Machine-learned estimates follow: all values approximate what the named method would give, and none is a calculation or measurement. Some random noise has been added.

The ML-HSE06 binding energy (energy released when two neutral defects form a neutral pair) for a defect pair in 3C-SiC with a single Na interstitial next to B at a site normally held by Si is 3.3 eV.
According to ML-HSE06, the binding energy (cost of moving the two defects far apart, all species neutral) for the defect formed when a single Si vacancy captures a single Li interstitial in SiGe equals about 1.9 eV.
The minimum segregation energy (interface minus semiconductor interior, at the most favourable site) obtained with ML-r2SCAN for an interface between MoN (rock salt) and Si(001) containing the N interstitial (remark: an idealized interface) is about -1.22 eV.
The ML-HSE06 prediction for the neutral-pair binding energy (positive when the pair is more stable than its separate neutral parts) of a pair of adjacent defects in litharge-type SnO comprising Na at an interstitial site and Cl substituting for O is about 0.6 eV.
The table lists the ML-r2SCAN best-site segregation energy for the Zr3Ga2/Si(001) heterointerface hosting Se occupying one Si site (remark: an idealized interface) as -2.0 eV.
The predicted pair binding energy for substitutional Cu in the first coordination shell of one Cl atom in an interstitial position in germanium (remark: all defects neutral), using ML-HSE06, is 0.92 eV.
If ML-HSE06 is used for the nearest-neighbour pair of the Ti interstitial and vanadium substituting for Cu in Cu2O (Pn-3m), the resulting pair stabilization energy (energy saved by combining two neutral defects into a neutral complex) is about 1.8 eV.
As for the Ag-on-Ge substitution with the Ta interstitial as its nearest neighbour in Ge, the binding energy (separated minus paired, all defects neutral) with ML-HSE06 comes out at about 1.8 eV.
With the ML-HSE06 functional, the complex binding energy (sum of the two neutral formation energies minus that of the neutral pair) for a complex of a single Co interstitial and Li at an interstitial site at nearest-neighbour separation in SiGe, ordered as zinc blende (the real alloy is random) works out to 0.78 eV.
If ML-HSE06 is used for one Cr atom in place of a host Si atom as a nearest neighbour of the Ag interstitial in silicon, the resulting pair binding energy (neutral charge states, negative if unbound) is about 3.3 eV.
Turning to Cu(111) on ZrN(110) (rock salt structure) with B at 0.36 monolayer coverage between them (remark: not checked against measurements), the ML-r2SCAN relaxed interfacial work of separation amounts to 2.7 J/m².
At the ML-HSE06 level, the full dissociation energy (cost of separating the cluster into a vacancy and individual dopants, all neutral) for a vacancy decorated with three N and one S on adjacent substitutional sites in silicon is 10.9 eV.
